Estimates, from a fitted model

For each compound: ML-estimated highest optical mode frequency [cm⁻¹]; ML-estimated total thermal conductivity [W m⁻¹ K⁻¹]
ClSTm: 320 3.6
Co₂.₂₆Ni₀.₇₄Sn₂S₂: 380 2.2
K3P3As2S14: 580 1.2
B₇Li₃Nd₂: 1000 27
In₁.₆Zn₀.₄O₃: 650 9
BaAg4As2: 170 5.4
Cs₂SnF₆ (cesium hexafluorostannate): 560 1.7
SbScSe₂Te: 260 1.1